| compound | method | remark | hole barrier from the first layer into the second [eV] |
|---|---|---|---|
| junction between AgSb<sub>0.25</sub>Ta<sub>0.75</sub>O<sub>3</sub> and KSb<sub>0.75</sub>Nb<sub>0.25</sub>O<sub>3</sub> on a (001) KTaO<sub>3</sub> substrate | an ML model of a dielectric-dependent hybrid + SOC | this method failed a lab check | 0.72 |
| junction between Pb<sub>0.5</sub>Ba<sub>0.5</sub>TiO<sub>3</sub> and KNbO<sub>3</sub> on a (001) SrZrO<sub>3</sub> substrate | an ML model of a dielectric-dependent hybrid + SOC | this method failed a lab check | 0.42 |
| β-In0.25Ga1.75O3/β-AlGaO3 on β-AlGaO3(001) | an ML model of a dielectric-dependent hybrid + SOC | this method failed a lab check | 0.19 |
| junction between AgSbO<sub>3</sub> and NaNbO<sub>3</sub> on a (001) LaAlO<sub>3</sub> substrate | an ML model of a dielectric-dependent hybrid + SOC | this method failed a lab check | 0.94 |
| junction between Bi<sub>0.5</sub>La<sub>0.5</sub>ScO<sub>3</sub> and PbTi<sub>0.5</sub>Sn<sub>0.5</sub>O<sub>3</sub> on a (001) La<sub>0.5</sub>Y<sub>0.5</sub>ScO<sub>3</sub> substrate | an ML model of a dielectric-dependent hybrid + SOC | this method failed a lab check | -0.01 |
| Sr0.5Pb0.5ZrO3/Ba0.5Sr0.5ZrO3 on Ba0.5Pb0.5ZrO3(001) | an ML model of a dielectric-dependent hybrid + SOC | this method failed a lab check | 1.07 |
| junction between YLuO<sub>3</sub> and SrZrO<sub>3</sub> on a (001) BaSnO<sub>3</sub> substrate | an ML model of a dielectric-dependent hybrid + SOC | this method failed a lab check | 0.90 |
| junction between β-Ga<sub>0.5</sub>Al<sub>1.5</sub>O<sub>3</sub> and β-Al<sub>1.25</sub>In<sub>0.25</sub>Ga<sub>0.5</sub>O<sub>3</sub> on a (−201) β-Al<sub>1.25</sub>Ga<sub>0.75</sub>O<sub>3</sub> substrate | an ML model of a dielectric-dependent hybrid + SOC | this method failed a lab check | -0.36 |